ML-r2SCAN gives Pr2Pt12P7 (P-6) a volume of 16 Å^3/atom.